Machine-learning estimates, not calculations

Task: estimate the estimated r2SCAN+rVV10 result for a tetragonal K2PtCl4(001)/t-HfO2(001) junction.
Answer: work of separation 0.25 J m⁻²

Q: What does estimated r2SCAN+rVV10 give for Pm-3m LaZn(100) on P63/mmc Mg(10-11)?
A: The work of separation is 1.82 J m⁻².

Q: What does estimated r2SCAN+rVV10 give for a tetragonal ScVO4(100)/rhombohedral CuRhO2(10-14) junction?
A: The work of separation is 0.92 J m⁻².

Q: What does estimated r2SCAN+rVV10 give for a full-Heusler Co2MnSn(111)/hexagonal Nb2AlC(0001) junction?
A: The work of separation is 5 J m⁻².

Q: What does estimated r2SCAN+rVV10 give for Pm-3m NbO(100) on Pm-3m NbIr3(100)?
A: The work of separation is 5.4 J m⁻².

Task: estimate the estimated r2SCAN+rVV10 result for a L12 Ni3Si(110)/orthorhombic CsCuO(100) junction (remark: this method failed a lab check: work of separation).
Answer: work of separation 1.67 J m⁻²

Task: estimate the estimated r2SCAN+rVV10 result for α-cristobalite-structured SiO2(001) covered by Cr(110) (remark: this method failed a lab check: a work of adhesion's change between two substrates).
Answer: work of separation 2.47 J m⁻²

Q: What does estimated r2SCAN+rVV10 give for a body-centered cubic W(110)/trigonal SnSe2(0001) junction (remark: this method failed a lab check: work of separation)?
A: The work of separation is 3.11 J m⁻².

Q: What does estimated r2SCAN+rVV10 give for Pnma YAlO3(001) on F-43m ZnTe(110)?
A: The work of separation is 0.76 J m⁻².

Task: estimate the estimated r2SCAN+rVV10 result for a CrB-type NiB(010)/monoclinic MgGeO3(110) junction (remark: this method failed a lab check: work of separation).
Answer: work of separation 0.68 J m⁻²

Q: What does estimated r2SCAN+rVV10 give for an α-V3S(110)/cubic MgPd(100) junction?
A: The work of separation is 3.25 J m⁻².

Q: What does estimated r2SCAN+rVV10 give for Pm-3m LaSn3(111) on P-3m1 Ba5Nb4O15(0001) (remark: this method failed a lab check: work of separation)?
A: The work of separation is 0.59 J m⁻².

Q: What does estimated r2SCAN+rVV10 give for a hexagonal WN(10-10)/trigonal Mg3Sb2(10-11) junction (remark: this method failed a lab check: work of separation)?
A: The work of separation is 0.72 J m⁻².

Task: estimate the estimated r2SCAN+rVV10 result for a tetragonal NbAs(001)/cubic Cu3NbS4(100) junction (remark: this method failed a lab check: work of separation).
Answer: work of separation 2.27 J m⁻²

Q: What does estimated r2SCAN+rVV10 give for Cmcm YGe(111) on I41/amd ScVO4(101) (remark: this method failed a lab check: work of separation)?
A: The work of separation is 1.87 J m⁻².

Task: estimate the estimated r2SCAN+rVV10 result for Al-terminated Ta2AlC(0001) covered by Na(110) (remark: this method has passed no lab check, and failed one on pairs that react).
Answer: work of separation 1.16 J m⁻²